# Surrogate-model predictions for real and hypothetical materials (not simulated directly)

| crystal | symmetry | case | functional | E<sub>form</sub> [eV] |
|---|---|---|---|---|
| orthorhombic Ge<sub>4</sub>OSe<sub>3</sub> | Pmn2<sub>1</sub>, #31 | neutral vacant O site (Va<sub>O</sub>), O-rich limit | ML-r2SCAN+rVV10 | 3.09 |